{"compound": "monolayer MoTe2 on VSe2", "method": "ML-r²SCAN+rVV10", "unrelaxed W_sep [J/m²]": 0.34}
{"compound": "Sn(SCN)F", "space_group": "Pnma", "method": "ML-DD-r²SCANH with spin-orbit coupling", "predicted bandgap energy [eV]": 4.56}
{"compound": "amorphous Si28In12S60", "method": "ML-r²SCAN+rVV10", "remark": "a learned potential made the glass", "formation energy [eV atom⁻¹]": -0.58}
{"compound": "CuSe2O5", "space_group": "P21/c", "system": "300 K", "method": "ML-r2SCAN", "κ_lat without phonon-isotope scattering [W/m-K]": 2.14}
{"compound": "Nb3Tl–a-Al2O3 interface", "method": "ML-r2SCAN", "remark": "a learned potential made the glass", "rigid work of separation [J/m²]": 1.00}
{"compound": "PdCoO2(01-12) grown on NiMnSb(111)", "method": "ML-r²SCAN+rVV10", "remark": "this method failed a lab check", "work of separation per unit area [J/m²]": 2.35}
{"compound": "R32 Ni3Se2(10-11) on R-3 CaPdF6(01-12)", "method": "ML-r²SCAN+rVV10", "remark": "this method failed a lab check", "work of separation per unit area [J/m²]": 0.80}
{"compound": "PtBi2 on top of GaN(10-10)", "method": "ML-r2SCAN", "areal energy density of the interface [J/m²]": 1.80}
{"compound": "a-Al-Si-O-N (cation ratio Al:Si = 59:41, N/(N+O) = 0.06)", "method": "ML-r²SCAN+rVV10", "remark": "a learned potential made the glass", "E [GPa]": 118}
{"compound": "Ti4Co3Ir (0001) surface", "space_group": "R-3m", "method": "ML-r2SCAN", "work function Φ [eV]": 3.61}
{"compound": "Ga2S3", "space_group": "C2/c", "method": "ML-r²SCAN and r²SCAN+rVV10", "static dielectric constant ε_0": 9.0}
{"compound": "CdZn4O4Se", "space_group": "Imm2", "system": "Se vacancy", "method": "ML-r²SCAN+rVV10 with HSE06 band edges", "remark": "further charges may be stable", "ε(0/-) − E_v [eV]": 1.81}
{"compound": "CoGa on top of InAs(110)", "method": "ML-r2SCAN", "areal energy density of the interface [J/m²]": 0.93}
{"compound": "junction between InAs0.6875P0.3125 and In0.1875Al0.8125Sb grown on InAs(001)", "method": "ML-HSE06 + spin-orbit coupling", "remark": "this method failed a lab check", "E_c(In0.1875Al0.8125Sb) - E_c(InAs0.6875P0.3125) [eV]": 1.21}
{"compound": "two-layer AgGaP2Se6", "method": "ML-r²SCAN+rVV10", "remark": "this method failed a lab check", "separation energy per unit area [J/m²]": 0.266}
{"compound": "Cr3Te4 (100) surface", "space_group": "I-43m", "method": "ML-RPBE", "adsorption energy of atomic oxygen at the GGA-RPBE level [eV]": 0.82}
{"compound": "PtCoO2(0001) grown on Mg3Sb2(10-11)", "method": "ML-r²SCAN+rVV10", "remark": "this method failed a lab check", "work of separation per unit area [J/m²]": 3.37}
{"compound": "CaPb2S3", "space_group": "Immm", "method": "ML-r²SCAN+rVV10", "effective mass of a hole (m*_h) [m_0]": 0.274}
{"compound": "Nb3Sb on GaN(000-1)", "method": "ML-r2SCAN", "areal energy density of the interface [J/m²]": 0.72}
{"compound": "SrAu2O4", "space_group": "I41/a", "method": "ML-r2SCAN", "CBM effective mass [m_0]": 3.0}
{"compound": "CsLiZnPo2 (112) surface", "space_group": "I-4m2", "method": "ML-r2SCAN", "valence band maximum below the vacuum level [eV]": 4.32}
{"compound": "HfTiCr3As5", "space_group": "R3m", "method": "ML-r2SCAN", "ΔH_f [eV atom⁻¹]": -0.66}
{"compound": "Mg2MnPd9 (112) surface", "space_group": "P4/mmm", "method": "an ML model of the study of adsorption in HSE06 (starting from r²SCAN's structures)", "C adsorption energy (HSE06) [eV]": 2.33}
{"compound": "Au(111) contact to GaSe monolayer", "method": "ML-r²SCAN+rVV10", "unrelaxed W_sep [J/m²]": 0.50}